Estimates, from a fitted model

# ML-estimated effective electron mass [m₀]; ML-estimated band-gap energy [eV]; ML-estimated thermal conductivity κ [W/(m K)]
P11Si6Y3 is 0.53 1.1 4.18
Nb2S15Sb2Sr5 is 1.45 1.8 0.66
Pb0.9Ge0.1O is 0.434 2.5 1.26
H12N2O12Pb is 3.91 4.1 0.85
LiNb3O12Zr2 is 2.40 4.1 2.33
AsBr3La2 is 1.03 1.7 1.05
CdCl is 0.485 3.5 1.27
Co2O3 is 3.13 1.5 17.2